These calculated values have been blurred a little, so none is exact.

The approximate HSE06 prediction for the energy difference ΔE when replacing Ga in the fourth GaAs atomic layer, measured from the main interface site of manganese substituted for aluminum or gallium at the interface between Al$_{0.5}$Ga$_{0.5}$As and the GaAs(001) substrate (1.56×10¹⁴ cm⁻²) is 0.0 eV.
Density functional theory with approximate r2SCAN (VASP, unrelaxed, cutoff ev: 450, datasets: semicore, k points: 2) puts the segregation energy with respect to a bulk site for Ga for Si in the film (site 5, with 6 Ti and 3 Si as neighbours) at a contact of amorphous Ti0.50Si0.50 on Si, sample 2 at about -0.2 eV.
This section concerns the GdScO$_{3}$ (110) [Pnma]/BiVO$_{4}$ (010) [Pbcn] heterojunction (remark: 4f levels left out), whose conduction band offset ΔE$_{c}$ (positive if lower in BiVO$_{4}$) in approximate r2SCAN+rVV10 with HSE06 band edges is 3.05 eV.
Question: For Au (111)/Ni$_{2}$Si (210), what is the work of interfacial separation per unit area in approximate r2SCAN+rVV10? Answer: 2.84 J m⁻².
Q: What is the approximate r²SCAN interfacial segregation energy relative to bulk In$_{0.5}$Al$_{0.5}$As for silicon substituted for aluminum or indium at the interface between In$_{0.5}$Al$_{0.5}$As and the InP(001) substrate (1.43×10¹⁴ cm⁻²)? A: -0.32 eV.
For the E(impurity at interface) − E(impurity in bulk Ge) for the GaAs/Ge(001) heterojunction with Al replacing an interfacial Ge atom (0.78×10¹⁴ cm⁻²), the approximate r²SCAN value is -0.59 eV.
Entry for a nearest-neighbor Li$_{\mathrm{Zn}}$–V$_{\mathrm{Ga}}$ pair in IGZO (P2/m, No. 10, ordered alloy) (remark: Li_Zn–v_Ga(0) can rearrange into a lower defect; Li_Zn–v_Ga can rearrange into a lower defect; the host may rearrange around v_Ga(0); v_Ga can rearrange into a lower defect): approximate HSE06 binding energy of the complex for Fermi energy at mid-gap (isolated defects minus complex) = about 0.29 eV.
The approximate r2SCAN with HSE06 band edges functional places the E$_{F}$ − E$_{v}$ at the interface for NbRh on top of InGaAs$_{2}$ (110) (remark: this method failed its lab check) at about 1.1 eV.
We report the approximate HSE06 with spin–orbit coupling electron SBH shift for substitutional Ga on Si site 1 of plane 4, with 4 Si nearest neighbors, in sample 3 of an amorphous Ti$_{0.50}$Si$_{0.50}$ contact to Si as about 0.70 eV.
In this work, the segregation energy with respect to a bulk site for B for Si in plane 3 (site 2, with 4 Si as neighbours) at a contact of amorphous Hf0.50Si0.50 on Si, sample 1 at the approximate r2SCAN (Ansatz, on VASP's structure) level is -0.29 eV.
For W vacancy in 2H-WS2 (P63/mmc), the approximate HSE06 acceptor level (0/1−) above E$_{v}$ is about -0.19 eV.
For the Y$_{3}$Al$_{5}$O$_{12}$ (100) [Ia$\bar{3}$d]/K$_{3}$OI (100) [Pm$\bar{3}$m] heterojunction, the approximate r2SCAN+rVV10 with HSE06 band edges valence band offset ΔE$_{v}$ (positive if lower in K$_{3}$OI) is -3.55 eV.
At the approximate HSE06 with spin–orbit coupling level, the valence band offset ΔE$_{v}$ (positive if lower in In$_{0.0625}$Al$_{0.9375}$As$_{0.0625}$P$_{0.1875}$Sb$_{0.75}$) for the GaSb/In$_{0.0625}$Al$_{0.9375}$As$_{0.0625}$P$_{0.1875}$Sb$_{0.75}$ interface, coherently strained to (001)-oriented GaSb is about 0.70 eV.
